Surrogate-model predictions

ML-r²SCAN gives SrRh2In2Te (space group I4/mmm) an ε″ (interband, 1.5 eV) of 17.7.

ML-r2SCAN+rVV10 predicts that Bi10CoFe2Se7 (space group Cm) has an ε″ (interband, 1.5 eV) of 19.6.

ML-r²SCAN predicts that Au2ZnBa2 (space group C2/m) has an ε″ (interband, 1.5 eV) of 19.3.

ML-r²SCAN predicts that SnZn8MnCa2Sr6 (space group P4/mmm) has an ε″ (interband, 1.5 eV) of 15.7.

ML-r²SCAN predicts that Ru2NbP12 (space group C2/c) has an ε″ (interband, 1.5 eV) of 9.5.

ML-r²SCAN gives SmNi2Ge2 (space group I4/mmm) an ε″ (interband, 1.5 eV) of 9.8.

ML-r²SCAN gives Pt4PdIr (space group C2/m) an ε″ (interband, 1.5 eV) of 35.3.

ML-r2SCAN+rVV10 gives BaMgCo6Sn6As10 (space group P3m1) an ε″ (interband, 1.5 eV) of 19.2.

ML-r²SCAN gives Ga4ZrSc2Ca (space group R-3m) an ε″ (interband, 1.5 eV) of 28.7.

ML-r²SCAN predicts that Dy2Zn3InAl4 (space group P-4m2) has an ε″ (interband, 1.5 eV) of 30.7.

ML-r²SCAN gives Sn2Ce3Au2 (space group C2/m) an ε″ (interband, 1.5 eV) of 21.1.

ML-r²SCAN gives GaIr3W2 (space group P4/mmm) an ε″ (interband, 1.5 eV) of 27.3.

ML-r²SCAN predicts that ZnCu2Hf (space group Fm-3m) has an ε″ (interband, 1.5 eV) of 22.5.

ML-r²SCAN predicts that Sn5MgCa (space group Cmmm) has an ε″ (interband, 1.5 eV) of 31.2.

ML-r²SCAN gives CaAuGa (space group P-6m2) an ε″ (interband, 1.5 eV) of 13.6.

ML-r²SCAN gives ZnAuNb (space group Imma) an ε″ (interband, 1.5 eV) of 28.6.

ML-r²SCAN gives Sn4GaCu2 (space group C2/m) an ε″ (interband, 1.5 eV) of 41.4.

ML-r²SCAN gives SnY2Se (space group R-3m) an ε″ (interband, 1.5 eV) of 13.7.

ML-r²SCAN gives BiAlAu6 (space group P4/mmm) an ε″ (interband, 1.5 eV) of 29.9.

ML-r²SCAN gives Sn8Ga4Zn5Mg5 (space group P2/m) an ε″ (interband, 1.5 eV) of 44.5.

ML-r²SCAN predicts that In3PtPdSc3 (space group P-6) has an ε″ (interband, 1.5 eV) of 27.3.

ML-r²SCAN predicts that Ca2NiTlTe (space group Imm2) has an ε″ (interband, 1.5 eV) of 12.6.

ML-r²SCAN predicts that Au5Mg6 (space group Immm) has an ε″ (interband, 1.5 eV) of 23.9.

ML-r²SCAN gives Hf3Mg9Cd3Rh2 (space group Imm2) an ε″ (interband, 1.5 eV) of 27.7.

ML-r²SCAN gives CrMnLi (space group I4mm) an ε″ (interband, 1.5 eV) of 19.4.

ML-r²SCAN predicts that Al2AuLa2 (space group Cmmm) has an ε″ (interband, 1.5 eV) of 21.7.

ML-r²SCAN predicts that ZnAu6Mn (space group C2/m) has an ε″ (interband, 1.5 eV) of 16.6.

ML-r²SCAN predicts that GaLa2Si2 (space group Cmmm) has an ε″ (interband, 1.5 eV) of 26.8.

ML-r²SCAN gives CuPt2La2 (space group R3m) an ε″ (interband, 1.5 eV) of 20.7.

ML-r²SCAN predicts that Al2ZnSc (space group P4/mmm) has an ε″ (interband, 1.5 eV) of 20.3.

ML-r²SCAN predicts that Mn6Sb5Te6 (space group P21/m) has an ε″ (interband, 1.5 eV) of 19.7.

ML-r2SCAN+rVV10 predicts that Ca8As5P (space group I-4) has an ε″ (interband, 1.5 eV) of 1.44.